# Values estimated by a neural network for materials that may not exist

At the ML-HSE level, triclinic Re₈Sn₃PbS₁₈O₆ (No. 2) shows a predicted bandgap energy of 1.85 eV.
At the ML-HSE level, monoclinic MgYAgS₃ (No. 12) shows a predicted bandgap energy of 1.81 eV.
According to ML-HSE, rhombohedral Pd₃Au₄ (No. 166) has a predicted bandgap energy of 0.00 eV.
According to ML-HSE, monoclinic CsAc(CO₃)₂ (No. 15) has a predicted bandgap energy of 6.32 eV.